Output of a DFT surrogate for materials that may not exist (not first-principles results):

Q: What does ML-r2SCAN+rVV10 give for amorphous Sb72Si13Te15 (remark: a learned potential made the glass)?
A: The mass density (ρ) is 5.71 g/cm³.

Task: estimate the ML-r2SCAN+rVV10 result for amorphous Nb55La30Al15 oxide (remark: a learned potential made the glass).
Answer: E 81 GPa